Surrogate-model predictions

compound & theory & remark & result \\
\hline
Yb(111)/YH₂(111) junction & surrogate r2SCAN+rVV10 & - & work per unit area to separate the interface into two free surfaces 1.5 J/m^2 \\
R-3m BaNiF6(10-10) on I222 Ag2BaSnSe4(001) & surrogate r2SCAN+rVV10 & - & work per unit area to separate the interface into two free surfaces 0.8 J/m^2 \\
In(001)/Gd₂BiO₂(101) junction & surrogate r2SCAN+rVV10 & - & work per unit area to separate the interface into two free surfaces 0.7 J/m^2 \\
Im-3m Na(111) on P4/nmm BaHCl(001) & surrogate r2SCAN+rVV10 & this method failed a lab check: work of separation & work per unit area to separate the interface into two free surfaces 0.2 J/m^2 \\
Pd(001)/LaGaO₃(100) stack & surrogate r2SCAN+rVV10 & this method failed a lab check: a work of adhesion's change between two substrates & reversible work per unit area to separate the interface into two free surfaces 1.6 J/m^2 \\
Mo₃Si(111)/MoSe₂(0001) junction & surrogate r2SCAN+rVV10 & this method failed a lab check: work of separation & work per unit area to separate the interface into two free surfaces 1.4 J/m^2 \\